Crystal; Symmetry; System; Theory; Remark; Result
Ge–In0.5625Al0.4375P heterointerface on Al0.25Ga0.75As(001); -; -; ML-HSE06 with spin–orbit coupling; this method failed a lab check; VBM of the first layer relative to the second layer 1.24 eV
Mg5TeSe4; P3m1, #156; -; ML-r²SCAN+rVV10; -; effective mass of holes 1.04 m₀
film of Pd3Y on Al2O3; -; -; ML-r2SCAN; a learned potential made the glass; work of separation with slabs frozen at the interface geometry 1.91 J m⁻²
LaY6Sc; P4/mmm; -; ML-r2SCAN; -; Drude plasma frequency 2.13 eV
Ti6In5Mo9N16; Pmmm, #47; -; ML-r2SCAN; -; bulk modulus 220 GPa
PdSc2; C2/m; (100) surface; ML-r2SCAN; -; E_ads(H) from r2SCAN -1.13 eV
amorphous Ga21S24Se29Si26; -; -; an ML model of a learned potential; -; ρ 3.33 g/cm^3
WSSe monolayer (Se side down) supported on Ag (111); -; -; ML-r²SCAN+rVV10 with HSE06 band edges; this method failed a lab check; Schottky barrier to the conduction band 0.70 eV